Estimates for ideal, clean interfaces

Formula & Method & Remark & Work of separation [J/m²] \\
\hline
P-3m1 BaMg2Bi2(0001) on Fm-3m GeTe(100) & surrogate r2SCAN+rVV10 & - & 0.7 \\
SrTl (100)/Ba2BiSbO6 (01-12) interface & surrogate r2SCAN+rVV10 & this method failed a lab check: work of separation & 0.7 \\
In (001)/Nd2O2Se (01-11) interface & surrogate r2SCAN+rVV10 & this method failed a lab check: work of separation & 0.5 \\
Hf2N2S (01-11)/SiO2 (110) [I-42d] interface & surrogate r2SCAN+rVV10 & - & 1.7 \\
PdHg (101)/AuSn4 (110) interface & surrogate r2SCAN+rVV10 & - & 1.5 \\
Re (0001)/Tm (10-10) interface & surrogate r2SCAN+rVV10 & - & 3.7 \\
TaSi2 (0001)/RbTbSe2 (10-14) interface & surrogate r2SCAN+rVV10 & this method failed a lab check: work of separation & 1 \\
TbAs (100)/YCuO2 (11-20) interface & surrogate r2SCAN+rVV10 & this method failed a lab check: work of separation & 1.2 \\
P21 HfZrO4(001) [ferroelectric hafnia (100)] on Pa-3 MgTe2(100) & surrogate r2SCAN+rVV10 & - & 0.8 \\
SrS (100)/InGaN2 (100) [wurtzite (11-20)] interface & surrogate r2SCAN+rVV10 & - & 0.8 \\
Hf (10-11)/ThN (111) interface & surrogate r2SCAN+rVV10 & - & 3.4 \\
NiMnSb (110)/LaOCl (001) interface & surrogate r2SCAN+rVV10 & this method failed a lab check: work of separation & 0.4 \\
P-43m Cu3TaS4(110) on R-3 ZnPtF6(01-12) & surrogate r2SCAN+rVV10 & - & 0.7 \\
ThRh3 (100)/CaSc2O4 (100) interface & surrogate r2SCAN+rVV10 & this method failed a lab check: work of separation & 1.2 \\
RbDyS2 (0001)/As2Te3 (001) interface & surrogate r2SCAN+rVV10 & - & 0.3 \\
LiB3O5 (100)/K2Pt (110) interface & surrogate r2SCAN+rVV10 & - & 1.1 \\
TiAlN2 (110) [rock salt (100)]/SmRh (111) interface & surrogate r2SCAN+rVV10 & - & 2.3 \\
Al (111)/CrCl3 (0001) interface & surrogate r2SCAN+rVV10 & this method failed a lab check: work of separation & 0.3 \\
F-43m AlSb(110) on P4/nmm BaZrN2(001) & surrogate r2SCAN+rVV10 & - & 0.6 \\
Ti3SiC2 (0001)/WTe2 (001) interface & surrogate r2SCAN+rVV10 & - & 2.2 \\
Zn (0001)/Ca3AsN (100) interface & surrogate r2SCAN+rVV10 & this method failed a lab check: work of separation & 1.3 \\
Sr-terminated SrZrO3 (010)–Au (111) interface & surrogate r2SCAN+rVV10 & this method failed a lab check: a work of adhesion's change between two substrates & 0.9 \\
LaYO3 (100)/cubic SrZrO3 (110) interface & surrogate r2SCAN+rVV10 & - & 2.8 \\
P63/mmc SrAgP(10-12) on I4/mmm K2UO4(001) & surrogate r2SCAN+rVV10 & - & 0.6 \\
F-43m HoNiSb(110) on Fm-3m Li2Te(110) & surrogate r2SCAN+rVV10 & - & 1.2 \\
Fm-3m Co2MnSi(110) on F-43m GaAs(110) & surrogate r2SCAN+rVV10 & this method failed a lab check: work of separation & 2.2 \\
P63/mmc Hf(10-11) on I41md NbP(001) & surrogate r2SCAN+rVV10 & - & 4.3 \\
Fd-3m Ge(100) on Fm-3m Li2Te(111) & surrogate r2SCAN+rVV10 & - & 0.5 \\
CuAl2 (101)/MgAu (110) interface & surrogate r2SCAN+rVV10 & - & 2 \\
Ru (0001)/KTaO3 (110) interface & surrogate r2SCAN+rVV10 & this method failed a lab check: work of separation & 1.2 \\
Ti3Al (0001)/ferroelectric orthorhombic HfO2 (210) interface & surrogate r2SCAN+rVV10 & this method failed a lab check: work of separation & 2.2 \\
Mg2SiO4 (101)/Ba2ZnN2 (001) interface & surrogate r2SCAN+rVV10 & - & 1.7 \\